Machine-learning estimates, not calculations

Q: What does estimated HSE06 hybrid DFT give for diffusion of interstitial bromine in lithium tantalate (R3c) (rhombohedral, q=+3)?
A: The migration barrier is 1.99 eV.

Task: estimate the ML-estimated r2SCAN meta-GGA result for S migration by the vacancy mechanism in AlN (P63mc) (wurtzite, on N's site, paired with a vacancy of N, charge +4).
Answer: migration barrier 2.79 eV

Task: estimate the surrogate r2SCAN meta-GGA result for diffusion of interstitial ruthenium in titanium dioxide (I41/amd) (anatase, q=+3).
Answer: migration barrier 1.38 eV

Task: estimate the ML-predicted r2SCAN meta-GGA result for diffusion of interstitial tin in aluminum arsenide (q=0).
Answer: migration barrier 1.15 eV